Rough figures, taken from calculations and perturbed at random

Within approximate HSE06, the Ca-on-Hf substitution and the W_Hf substitutional defect on neighbouring sites in monoclinic HfO2 (P21/c) is found to have a ε(-2/-3) referenced to the valence band edge of 5.09 eV.

A vacant O site and an empty O lattice site side by side in α-quartz GeO2 (P3121) was studied in approximate HSE06, where its binding energy with the Fermi level at the conduction band's bottom equals 0.35 eV.

Si at a site normally held by Hf immediately neighbouring substitutional N on the O site in hafnon (HfSiO4) was studied in approximate HSE06, where its transition level above valence band (+1/0) equals 2.46 eV.

Ca on Ga's site next to Li on Ga's site in β-Ga2O3 was studied in approximate HSE06, where its stabilization energy of the pair in Ca_Ga(-1) + Li_Ga(-1) → Ca_Ga–Li_Ga(-2) equals 0.38 eV.

Within approximate HSE06, Al on the Si site next to a N vacancy in β-Si3N4 is found to have an energy released by the reaction Al_Si(-1) + v_N(0) → Al_Si–v_N(-1) of 0.49 eV.

Within approximate HSE06, a vacancy on the In sublattice and Cd substituting for In side by side in zinc-blende InP (remark: Cd_In–v_In(0) can rearrange into a lower defect; the host may rearrange around Cd_In–v_In(0); Cd_In–v_In can rearrange into a lower defect; v_In(0) can rearrange into a lower defect; the host may rearrange around v_In(0); v_In can rearrange into a lower defect) is found to have a complex binding energy for total charge 0 of 2.04 eV.

Within approximate HSE06, a complex of B replacing a Si atom and P replacing a Si atom in 4H-SiC is found to have a binding energy (Fermi level at the conduction band's bottom) of 0.42 eV.

Within approximate HSE06, one Ga atom in place of a host Si atom directly beside Al substituting for Si in diamond cubic Si is found to have a binding energy (positive if they attract) (Al_Si(-1) + Ga_Si(-1) + h⁺ → Al_Si–Ga_Si(-1)) of 0.05 eV.

Within approximate HSE06, the C vacancy and the C monovacancy on neighbouring sites in diamond is found to have a binding energy at E_F = the conduction band's bottom of 1.6 eV.

Within approximate HSE06, Ga at a Hf site next to a N_O substitution in Hf0.5Zr0.5O2 in hafnia's polar orthorhombic form, with Hf and Zr in alternate (001) planes is found to have a position of the +2/+1 level above the VBM of 2.02 eV.

Within approximate r2SCAN, B migration by the interstitial mechanism in CaF2 (Fm-3m) (fluorite-type, charge -1, unpaired electrons: 2) is found to have a diffusion barrier (in all three dimensions) of 0.97 eV.

Within approximate HSE06, the Al_Ga-Be_i complex in hexagonal GaN is found to have a binding energy (positive if they attract) (between neutral defects) of -0.05 eV.

Within approximate HSE06, a complex of an extra H atom between lattice sites and an interstitial H atom at nearest-neighbour separation in cuprite Cu2O is found to have a binding energy when E_F lies at the valence band's top of 0.27 eV.

Within approximate HSE06, one La atom in place of a host Zr atom with a single Cl atom replacing O as its nearest neighbour in monoclinic ZrO2 (P21/c) is found to have a binding energy (positive if they attract) (between neutral defects) of 5.27 eV.

The 1NN complex of a single F atom replacing O with the F_O substitutional defect in wurtzite BeO was studied in approximate HSE06 (remark: F_O–F_O(-4) may not be converged; the host may rearrange around F_O–F_O(-4); some electrons of F_O(-3) may be the host's own), where its binding energy evaluated at the conduction band's bottom equals 0.03 eV.

A W atom occupying an In site next to an extra, interstitial O atom in bixbyite In2O3 was studied in approximate HSE06, where its binding energy with pair and constituents neutral equals 3.68 eV.

Within approximate HSE06, Ca replacing an Al atom paired with Ge on the Al site in alpha-Al2O3 (R-3c) is found to have a reaction energy gain for Ca_Al(-1) + Ge_Al(-1) → Ca_Al–Ge_Al(-2) of -0.06 eV.

Vanadium migration by the interstitial mechanism in MgO (Fm-3m) (rock-salt, charge +2, unpaired electrons: 3) was studied in approximate DFT-r2SCAN (remark: In r2SCAN a form with the displaced host atom further from the guest, or the host further rearranged, lies up to 0.2 eV below the lowest compact form), where its barrier to long-range migration in three dimensions equals 1.89 eV.

The nearest-neighbour configuration of the C-on-O substitution and C occupying one O site in alpha-quartz SiO2 (P3221) was studied in approximate HSE06 (remark: C_O–C_O(-2) has rearranged away from the named sites), where its binding energy associated with C_O(-1) + C_O(-1) → C_O–C_O(-2) equals 1.95 eV.

A complex of the Al monovacancy and H at an interstitial site at nearest-neighbour separation in rhombohedral LaAlO3 was studied in approximate HSE06 (remark: the host may rearrange around v_Al–H_i(+2); the host may rearrange around v_Al–H_i(+1)), where its thermodynamic +2/+1 level above the valence band equals 0.32 eV.

A nearest-neighbor pair of a missing nitrogen atom and gallium replacing an aluminum atom in wurtzite AlN was studied in approximate HSE06, where its binding energy (positive if they attract) (between neutral defects) equals 0.48 eV.

Within approximate HSE06, Mg on the Sc sublattice and Mg occupying one Sc site side by side in cubic Sc2O3 (Ia-3) is found to have a binding energy evaluated at the conduction band's bottom of -0.13 eV.

Pd migration by the interstitial mechanism in GaP (F-43m) (zinc-blende, charge 0) was studied in approximate r2SCAN, where its migration barrier (in all three dimensions) equals 0.74 eV.

Within approximate r2SCAN, Pd_Ti bound to a nearest-neighbour Ti vacancy in rock-salt TiC (remark: The search reached its limit of time before it had tried every likely hop, so a lower path is likelier than usual; The C atoms round a vacancy of Ti can bond to each other in many ways, of which a search meets only some) is found to have an activation energy for migration (in all three dimensions) of 6.74 eV.